Estimated by a model fitted to DFT

MgO (Fm-3m, cubic), Cl in an interstitial position neighboring a La dopant on a Mg site by ML-HSE06 → binding energy Eb (energy cost of separating the pair) for La_Mg^+ + Cl_i^- ⇌ (La_Mg–Cl_i)^0 0.84 eV
beta-Ga2O3 (C2/m), Hf on Ga's site next to W on Ga's site by estimated HSE06 → binding energy Eb (energy cost of separating the pair) for Hf_Ga^+ + W_Ga^2+ ⇌ (Hf_Ga–W_Ga)^3+ -0.67 eV
anatase TiO2 (I41/amd, tetragonal), S dopant on an O site neighboring a Br dopant on an O site by surrogate HSE06 → binding energy Eb (energy cost of separating the pair) for Br_O^+ + S_O^0 ⇌ (Br_O–S_O)^+ 0.02 eV
InGaZnO4 (P2/m), Ag on Zn's site next to Be on In's site, an ordered alloy by ML-HSE06 (remark: shallow levels aren't counted) → trap level Et − Ev (0/-) 0.95 eV
wurtzite AlN, Sr dopant on an Al site neighboring a Sn dopant on an Al site by ML-predicted HSE06 (remark: shallow levels aren't counted) → trap level Et − Ev (2+/+) 0.34 eV
ordered Hf0.5Zr0.5O2 (Pc, monoclinic), C dopant on a Hf site neighboring an As dopant on a Zr site, an ordered alloy by ML-predicted HSE06 (remark: shallow levels aren't counted) → trap depth Ec − Et (5-/7-) 0.18 eV
zinc-blende BAs, Zr dopant on a B site neighboring a N dopant on an As site by estimated HSE06 → binding energy Eb (energy cost of separating the pair) for neutral defects 1.9 eV
zinc-blende Si0.5Ge0.5 (F-43m, cubic), vanadium in an interstitial position neighboring a P dopant on a Ge site, an ordered alloy by ML-estimated HSE06 (remark: shallow levels aren't counted) → trap level Et − Ev (+/0) 0.8 eV
zinc-blende ZnS (F-43m, cubic), S on the Zn site neighboring a Nb dopant on a Zn site by ML-predicted HSE06 (remark: shallow levels aren't counted) → trap depth Ec − Et (-/2-) 0.15 eV
monoclinic HfO2, N in an interstitial position neighboring K in an interstitial position by ML-estimated HSE06 → binding energy Eb (energy cost of separating the pair) for K_i^+ + N_i^- ⇌ (K_i–N_i)^0 0.61 eV
4H-SiC, V_C-mediated W_C diffusion, +1 charge state by estimated r²SCAN → migration barrier 4.92 eV
ceria (CeO2) (Fm-3m), B on Ce's site next to a vacancy of O by ML-estimated HSE06 (remark: shallow levels aren't counted) → trap level Et − Ev (3+/2+) 0.74 eV
monoclinic ZrO2, diffusion of interstitial Co, +2 charge state by ML-predicted HSE06 → migration barrier 3.1 eV
C (Fd-3m), Sr migration by the vacancy mechanism, diamond-cubic, on C's site, paired with a vacancy of C, charge -2 by surrogate r²SCAN → migration barrier 8.83 eV
zircon-type ZrSiO4, Ca dopant on a Si site neighboring an Al dopant on a Si site by ML-estimated HSE06 → binding energy Eb (energy cost of separating the pair) for neutral defects 0.94 eV
cubic AlAs, C in an interstitial position neighboring a La dopant on an Al site by surrogate HSE06 → binding energy Eb (energy cost of separating the pair) for neutral defects 0.45 eV